ML estimates for known or invented materials (not calculations):

Fe4 Hf1 Zr3 (space group I4/mmm) was studied in ML-DFT (r2SCAN), where its bare plasma frequency ωpl equals 3.8 eV. Zr4CoSi (space group P4/mcc) was studied in ML-DFT (r2SCAN), where its bare plasma frequency ωpl equals 2.5 eV. Within ML-DFT (r2SCAN), Al9 Os4 Pr3 Rh3 (space group I4/mmm) is found to have a bare plasma frequency ωpl of 3.0 eV. Within ML-DFT (r2SCAN), Ga31 Ni3 Pd12 Y10 (space group R3m) is found to have a bare plasma frequency ωpl of 2.8 eV. Within ML-r²SCAN+rVV10, Sm2Bi (space group I4/mmm) is found to have a bare plasma frequency ωpl of 3.0 eV. Within ML-r²SCAN+rVV10, Ba3 Mg1 P4 (space group Fm-3m) is found to have a bare plasma frequency ωpl of 1.7 eV. Ca2Cr4GeAs3 (space group P-4m2) was studied in ML-DFT (r2SCAN), where its bare plasma frequency ωpl equals 2.5 eV. Within ML-DFT (r2SCAN), SrCaMg8O6 (space group Cc) is found to have a bare plasma frequency ωpl of 2.7 eV. Within ML-DFT (r2SCAN), CaMg3In3Sn (space group Pmmm) is found to have a bare plasma frequency ωpl of 6.6 eV. Fe4 Pd7 Sn1 Zr12 (space group Cmmm) was studied in ML-DFT (r2SCAN), where its bare plasma frequency ωpl equals 3.0 eV. Within ML-DFT (r2SCAN), Cu4 Fe3 Ru1 Zn8 (space group I4/mmm) is found to have a bare plasma frequency ωpl of 4.5 eV. Within ML-DFT (r2SCAN), Pt1 Rh1 Ti1 Zn1 (space group F-43m) is found to have a bare plasma frequency ωpl of 4.5 eV. Mg1 Sn1 (space group Pnma) was studied in ML-DFT (r2SCAN), where its bare plasma frequency ωpl equals 4.8 eV. Au5 Ca12 Ir5 Sc10 Sr8 (space group R-3m) was studied in ML-DFT (r2SCAN), where its bare plasma frequency ωpl equals 1.7 eV. La2Ni3BeP4 (space group P-4m2) was studied in ML-DFT (r2SCAN), where its bare plasma frequency ωpl equals 3.2 eV. Ca2MnGeSe5 (space group P-3m1) was studied in ML-DFT (r2SCAN), where its bare plasma frequency ωpl equals 1.6 eV. Within ML-r²SCAN+rVV10, Ni5 Pd1 S4 (space group C2) is found to have a bare plasma frequency ωpl of 2.4 eV. Within ML-DFT (r2SCAN), Au8 Ga1 In2 Ni4 Te3 (space group C2/m) is found to have a bare plasma frequency ωpl of 3.7 eV. Within ML-DFT (r2SCAN), Fe1 Rh1 Sb2 Ti2 (space group F-43m) is found to have a bare plasma frequency ωpl of 1.9 eV. CeAuZn (space group Pnma) was studied in ML-DFT (r2SCAN), where its bare plasma frequency ωpl equals 2.6 eV. Ba1 La2 Ni1 (space group P4mm) was studied in ML-DFT (r2SCAN), where its bare plasma frequency ωpl equals 2.6 eV. Within ML-DFT (r2SCAN), Ru2CrGa (space group P4/mmm) is found to have a bare plasma frequency ωpl of 3.8 eV. Ni3IrTe8 (space group C2/m) was studied in ML-r²SCAN+rVV10, where its bare plasma frequency ωpl equals 3.8 eV. Within ML-DFT (r2SCAN), Dy2Nb3Si4 (space group P63mc) is found to have a bare plasma frequency ωpl of 2.1 eV. Within ML-DFT (r2SCAN), Co4 Ni1 Sc5 (space group P4/mmm) is found to have a bare plasma frequency ωpl of 3.9 eV. Cu1 Ga2 Nb2 (space group C2/m) was studied in ML-DFT (r2SCAN), where its bare plasma frequency ωpl equals 3.3 eV. Within ML-DFT (r2SCAN), CrMnRu2 (space group Amm2) is found to have a bare plasma frequency ωpl of 3.4 eV. Within ML-DFT (r2SCAN), Dy1 Ir1 O1 V1 (space group P4/nmm) is found to have a bare plasma frequency ωpl of 3.4 eV. As1 Sn5 Sr8 (space group I-4) was studied in ML-r²SCAN+rVV10, where its bare plasma frequency ωpl equals 1.4 eV. Within ML-DFT (r2SCAN), HfNi2Pd8 (space group C2/m) is found to have a bare plasma frequency ωpl of 3.2 eV. Al3 Ga2 Pd1 (space group P63/mmc) was studied in ML-DFT (r2SCAN), where its bare plasma frequency ωpl equals 6.5 eV. P4 Sr3 Ta1 (space group Pnma) was studied in ML-r²SCAN+rVV10, where its bare plasma frequency ωpl equals 1.5 eV.